## MnZn3In2Se6 (P21/c)
ML-r²SCAN+rVV10 results
isotopically pure average lattice thermal conductivity at 300 K (r2SCAN, BTE): 2.61 W/m·K

## interface of In0.5Ga0.5As0.9375P0.0625 with Hg0.375Zn0.625S0.25Se0.75, coherently strained to (001)-oriented In0.0625Al0.9375As0.875Sb0.125
ML-HSE06 with spin–orbit coupling results
remark: this method failed a lab check
CBO (Hg0.375Zn0.625S0.25Se0.75 relative to In0.5Ga0.5As0.9375P0.0625): -0.21 eV

## amorphous 53.8In2O3–38.5SiO2–7.7ZnO (mol%)
ML-r²SCAN+rVV10 results
remark: a learned potential made the glass
mass density (ρ): 5.73 g/cc

## β-Al0.75Ga1.25O3/β-In0.25Ga1.75O3 on β-Al1.25In0.25Ga0.5O3(−201)
an ML model of a dielectric-dependent hybrid with spin–orbit coupling results
remark: this method failed a lab check
CBO (β-In0.25Ga1.75O3 relative to β-Al0.75Ga1.25O3): -0.67 eV